Estimates for ideal, clean interfaces

Within surrogate r2SCAN+rVV10, MoB₂ (10-11) grown on InSe (0001) (P6₃/mmc) (remark: this method failed a lab check: work of separation) is found to have a work of separation W_sep of 1.22 J/m^2.
Within surrogate r2SCAN+rVV10, Fd-3m YNi2(111) on R-3m PtCoO2(11-20) is found to have a work of separation W_sep of 4.19 J/m^2.
Within surrogate r2SCAN+rVV10, TmTl (100) grown on K₂SO₄ (001) (remark: this method failed a lab check: work of separation) is found to have a work of separation W_sep of 0.71 J/m^2.
Within surrogate r2SCAN+rVV10, Ta (110)/Pd₂Si (0001) (remark: this method has passed no lab check, and failed one on pairs that react) is found to have a work of separation W_sep of 4.08 J/m^2.
Within surrogate r2SCAN+rVV10, Fd-3m C(110) on P-3m1 MgI2(0001) is found to have a work of separation W_sep of 0.32 J/m^2.
Within surrogate r2SCAN+rVV10, BaMoO₃ (110) grown on LaSeF (10-12) (remark: this method failed a lab check: work of separation) is found to have a work of separation W_sep of 1.63 J/m^2.
P6/mmm LaZn5(0001) on R-3m GeSb2Te4(0001) was studied in surrogate r2SCAN+rVV10 (remark: this method failed a lab check: work of separation), where its work of separation W_sep equals 1.19 J/m^2.
C2/m Sr2Ru3O10(10-1) on Pm-3m ZrIr3(110) was studied in surrogate r2SCAN+rVV10, where its work of separation W_sep equals 4.04 J/m^2.
Within surrogate r2SCAN+rVV10, rock-salt NbN (100) grown on YbHg (100) is found to have a work of separation W_sep of 2.05 J/m^2.
Within surrogate r2SCAN+rVV10, R-3m YOF(0001) on R-3c Ga2O3(0001) is found to have a work of separation W_sep of 0.53 J/m^2.
Rh (111) grown on Ca₃GeO (121) was studied in surrogate r2SCAN+rVV10 (remark: this method failed a lab check: work of separation), where its work of separation W_sep equals 1.88 J/m^2.
Within surrogate r2SCAN+rVV10, Sr (111)/LaInO₃ (001) (remark: this method failed a lab check: a work of adhesion's change between two substrates) is found to have a work of separation W_sep of 2.33 J/m^2.
P6/mmm YSi2(10-10) on P-6m2 WC(11-20) was studied in surrogate r2SCAN+rVV10, where its work of separation W_sep equals 3.37 J/m^2.
Within surrogate r2SCAN+rVV10, ScAlO₃ (001) grown on BaS₃ (001) is found to have a work of separation W_sep of 0.31 J/m^2.
LuRh₂ (100) grown on Nb₅N₆ (10-10) was studied in surrogate r2SCAN+rVV10, where its work of separation W_sep equals 4.19 J/m^2.
NdS₂ (100) grown on CuGaSe₂ (110) was studied in surrogate r2SCAN+rVV10, where its work of separation W_sep equals 0.7 J/m^2.
Within surrogate r2SCAN+rVV10, Li (110) grown on Ga (100) is found to have a work of separation W_sep of 1.85 J/m^2.
Within surrogate r2SCAN+rVV10, YAg (111) grown on PdCoO₂ (0001) is found to have a work of separation W_sep of 4.79 J/m^2.
RbHoS₂ (0001) grown on CaF₂ (111) was studied in surrogate r2SCAN+rVV10, where its work of separation W_sep equals 0.16 J/m^2.
Within surrogate r2SCAN+rVV10, AuZn (100) grown on Cu₂GeTe₃ (010) is found to have a work of separation W_sep of 1.18 J/m^2.
Mo (110) grown on BeSe (100) was studied in surrogate r2SCAN+rVV10 (remark: this method failed a lab check: work of separation), where its work of separation W_sep equals 1.84 J/m^2.
Within surrogate r2SCAN+rVV10, Sr (0001) grown on CrSb (10-10) is found to have a work of separation W_sep of 1.63 J/m^2.
TiN (100) grown on PtSn (10-11) was studied in surrogate r2SCAN+rVV10, where its work of separation W_sep equals 2.03 J/m^2.
SrO (100) grown on ZnIn₂Se₄ (001) was studied in surrogate r2SCAN+rVV10, where its work of separation W_sep equals 0.78 J/m^2.
SiTe₂ (0001) grown on Rh (111) was studied in surrogate r2SCAN+rVV10, where its work of separation W_sep equals 2.16 J/m^2.
K₂SO₄ (001) grown on BaZnF₄ (110) was studied in surrogate r2SCAN+rVV10, where its work of separation W_sep equals 0.55 J/m^2.
TiGe₂ (010) grown on RuAl (111) was studied in surrogate r2SCAN+rVV10, where its work of separation W_sep equals 4.76 J/m^2.
Within surrogate r2SCAN+rVV10, Ti₃B₄ (001) grown on NdMg₂ (111) is found to have a work of separation W_sep of 2.16 J/m^2.
RbLuS₂ (10-11) grown on SmSF (001) was studied in surrogate r2SCAN+rVV10, where its work of separation W_sep equals 0.35 J/m^2.
Within surrogate r2SCAN+rVV10, YZn (100) grown on BaS₃ (001) (remark: this method failed a lab check: work of separation) is found to have a work of separation W_sep of 3.88 J/m^2.
Within surrogate r2SCAN+rVV10, Pm-3m ZrRh3(100) on F-43m ZnSe(100) (remark: this method failed a lab check: work of separation) is found to have a work of separation W_sep of 2.5 J/m^2.
P63mc CuI(11-20) on P43212 ZnP2(001) was studied in surrogate r2SCAN+rVV10, where its work of separation W_sep equals 0.81 J/m^2.